Approximate values: calculated results with some random noise added.

What does approximate r²SCAN+rVV10 with HSE06 band edges give for the valence band offset ΔEv (positive if lower in the substrate) of the Al2TiO5(010)/cubic C(110) heterojunction? -1.77 eV.
The approximate r²SCAN+rVV10 with HSE06 band edges valence band offset ΔEv (positive if lower in the substrate) for the PbS(110)/Y2O3(110) heterojunction is about 2.4 eV.
This section concerns the Sb2Te3(0001)/trigonal Si3N4(10-10) heterojunction, whose valence band offset ΔEv (positive if lower in the substrate) in approximate r²SCAN+rVV10 with HSE06 band edges is about 2.40 eV.
Entry for the NaN3(01-12)/rhombohedral Ga2O3(01-12) heterojunction: approximate r²SCAN+rVV10 with HSE06 band edges valence band offset ΔEv (positive if lower in the substrate) = about 0.39 eV.
The value we adopt for the approximate r²SCAN+rVV10 with HSE06 band edges valence band offset ΔEv (positive if lower in the substrate) of the MoO3(100)/SnO(001) heterojunction is about -2.21 eV.
